Estimated by a model fitted to DFT

Within ML-estimated r2SCAN+rVV10, the tetragonal Mo$_2$N(100)/MoSi2-type OsAl$_2$(101) interface (remark: this method failed a lab check: work of separation) is found to have an interfacial work of separation of 3.14 J m⁻².

Within ML-estimated r2SCAN+rVV10, the cubic Nb$_3$Ge(111)/hexagonal MgB$_2$(10$\bar{1}$0) interface is found to have an interfacial work of separation of 6.52 J m⁻².